MgZn8P2S6 in Imm2 | ML-DFT (r2SCAN) | ε<sub>∞</sub> (r2SCAN): 6.10